compound & space group & functional & minimum plasma frequency [eV] \\
\hline
orthorhombic La$_2$Ru$_2$In & Pmm2 & ML-DFT (r2SCAN) & 2.24 \\